{"formula": "Sc2Sn2O7 on top of GaN", "xc": "ML-r²SCAN with hybrid band edges", "remark": "a learned potential made the glass; this method failed a lab check", "conduction-band offset ΔE_c (insulator relative to the semiconductor) [eV]": 0.0}